Machine-learning estimates, not calculations

Q: What does estimated r²SCAN+rVV10 give for Nb2Se3(10-1) on Ca4Bi2O(001) (remark: this method failed a lab check: work of separation)?
A: The work of separation is 0.6 J/m².

Q: What does estimated r²SCAN+rVV10 give for Ni3Ge(110) on Lu(0001)?
A: The work of separation is 4.6 J/m².

Task: estimate the estimated r²SCAN+rVV10 result for Fe(100) on BaGeO3(001) (remark: this method failed a lab check: work of separation).
Answer: work of separation 0.8 J/m²

Q: What does estimated r²SCAN+rVV10 give for Ti2GaC(0001) on Ti3AlC2(0001)?
A: The work of separation is 4.9 J/m².

Q: What does estimated r²SCAN+rVV10 give for TbHg(100) on Cu3VS4(100) (remark: this method failed a lab check: work of separation)?
A: The work of separation is 2.5 J/m².

Q: What does estimated r²SCAN+rVV10 give for Im-3m Nb(111) on Pnnm CrB4(001)?
A: The work of separation is 4.5 J/m².

Q: What does estimated r²SCAN+rVV10 give for Fm-3m Ba2MgWO6(100) on R-3c Al2O3(0001)?
A: The work of separation is 2.2 J/m².

Q: What does estimated r²SCAN+rVV10 give for P4/mbm Nb3B2(111) on I4/mcm Ta2Ni(110)?
A: The work of separation is 5.1 J/m².

Q: What does estimated r²SCAN+rVV10 give for Cu(001) on TiSi(110) (FeB structure) (remark: this method has passed no lab check, and failed one on pairs that react)?
A: The work of separation is 2.9 J/m².

Q: What does estimated r²SCAN+rVV10 give for Ni(001) bonded to scheelite-structured LiYF4(101) (remark: this method failed a lab check: a work of adhesion's change between two substrates)?
A: The work of separation is 0.6 J/m².

Q: What does estimated r²SCAN+rVV10 give for R-3m RbHoO2(10-11) on P-3m1 Nd2O2S(0001)?
A: The work of separation is 0.9 J/m².

Q: What does estimated r²SCAN+rVV10 give for I-42d SiO2(101) on Fddd RuGa2(010)?
A: The work of separation is 2.4 J/m².

Task: estimate the estimated r²SCAN+rVV10 result for PdCoO2(01-12) on cubic GeTe(100) (remark: this method failed a lab check: work of separation).
Answer: work of separation 1.1 J/m²

Q: What does estimated r²SCAN+rVV10 give for Os(0001) bonded to orthorhombic perovskite-structured NaTaO3(010) (remark: this method failed a lab check: a work of adhesion's change between two substrates)?
A: The work of separation is 1 J/m².

Task: estimate the estimated r²SCAN+rVV10 result for Bi(0001) on ZrTe(10-11).
Answer: work of separation 1.1 J/m²

Q: What does estimated r²SCAN+rVV10 give for WC(10-11) on Co2Al9(101)?
A: The work of separation is 3.7 J/m².

Q: What does estimated r²SCAN+rVV10 give for MgTe2(100) on Ag2SiO3(001)?
A: The work of separation is 1.3 J/m².

Q: What does estimated r²SCAN+rVV10 give for P42/mnm MgF2(100) on P42/ncm AuBr(001)?
A: The work of separation is 0.1 J/m².

Task: estimate the estimated r²SCAN+rVV10 result for InGaN2(100) [wurtzite (11-20)] on Sr3Sn2O7(100).
Answer: work of separation 2.2 J/m²

Task: estimate the estimated r²SCAN+rVV10 result for P63/mmc C(0001) on P3121 GaPO4(0001) (remark: this method failed a lab check: work of separation).
Answer: work of separation 0.4 J/m²

Task: estimate the estimated r²SCAN+rVV10 result for TiGe2(001) on Pb(110).
Answer: work of separation 1.3 J/m²

Q: What does estimated r²SCAN+rVV10 give for Ta(110) bonded to rock salt-structured TiC(110) (remark: this method has passed no lab check, and failed one on pairs that react)?
A: The work of separation is 5.3 J/m².

Task: estimate the estimated r²SCAN+rVV10 result for HfIr3(100) on TiO2(112) [I4_1/amd] (remark: this method failed a lab check: work of separation).
Answer: work of separation 2.4 J/m²

Task: estimate the estimated r²SCAN+rVV10 result for P6/mmm SrPd5(10-10) on Fm-3m LaP(100) (remark: this method failed a lab check: work of separation).
Answer: work of separation 2.4 J/m²